Crystal	Symmetry	Theory	Static relative permittivity
BeLi₂O₂	Pmma, no. 51	ML-r2SCAN0	6.7
As2Se2S	P21/c	ML-r2SCAN+rVV10	12.1
Sn₃K₂S₄	Ibam, no. 72	ML-r2SCAN and HSE06	17.3
TcLaO₅	I4₁/amd, no. 141	ML-r2SCAN and HSE06	8.8
Fe₂AgTlCl₈	Cmcm, no. 63	ML-r2SCAN+U+rVV10 and HSE06	8.2
ScPS₃	P2₁/m, no. 11	ML-r2SCAN+rVV10	11.8
K4NpO5	P-1	ML-r²SCAN	9.2
MgNiGe2O6	C2/c	ML-r2SCAN+U and HSE06	7.9
Sn₂BeCs₂P₄	P1̄, no. 2	ML-r²SCAN	10.9
SnAl₂Ga₂O₈	C2/m, no. 12	ML-r²SCAN	9.1
Y₂SrBaS₅	C2, no. 5	ML-r²SCAN	15.9
Al₁₄As₃P₁₁	P3, no. 143	ML-r²SCAN	9.8
V₇GaBa₂₄O₄₀	I4̄m2, no. 119	ML-r2SCAN+U and HSE06	24.4
MgCa₄S₅	R3̄m, no. 166	ML-r2SCAN and r2SCAN+rVV10	11.4
ErSbTe₃	R3m, no. 160	ML-r2SCAN+rVV10	43.2
Sb2Te3	C2/m	ML-r2SCAN and r2SCAN+rVV10	84